Approximate values from a learned model (not first-principles results).

Ag2Au in I4/mmm / ML-DFT (r2SCAN) / width of hyperbolic range 0.00 eV
La2Pt6InB in R-3m / ML-DFT (r2SCAN) / width of hyperbolic range 0.00 eV
ScSrCa6 in P-6m2 / ML-DFT (r2SCAN) / width of hyperbolic range 0.00 eV
Ba2Pd2Al in C2/c / ML-DFT (r2SCAN) / width of hyperbolic range 0.00 eV
Sc2Nb4Zn in I4/mmm / ML-DFT (r2SCAN) / width of hyperbolic range 0.00 eV
Mn2Co2RhAuAl2 in P-4m2 / ML-DFT (r2SCAN) / width of hyperbolic range 0.00 eV
SrRuV in P4/nmm / ML-DFT (r2SCAN) / width of hyperbolic range 0.00 eV
Co2PdTe3 in P21/m / ML-r²SCAN+rVV10 / width of hyperbolic range 0.00 eV
Mg8Ga2Cu in C2/m / ML-DFT (r2SCAN) / width of hyperbolic range 0.00 eV
Y13Mn3Ga9Ge8 in Pmm2 / ML-DFT (r2SCAN) / width of hyperbolic range 0.00 eV
Zr4CuAl in P4/mcc / ML-DFT (r2SCAN) / width of hyperbolic range 0.00 eV
YSc2Mg8 in C2/m / ML-DFT (r2SCAN) / width of hyperbolic range 0.00 eV
Ca2AgPd in P21/m / ML-DFT (r2SCAN) / width of hyperbolic range 0.00 eV
Sm3Pd2Al3 in R-3m / ML-DFT (r2SCAN) / width of hyperbolic range 0.00 eV
ZrTiCN in R3m / ML-DFT (r2SCAN) / width of hyperbolic range 0.00 eV
Ca3Ag in Pnma / ML-DFT (r2SCAN) / width of hyperbolic range 0.00 eV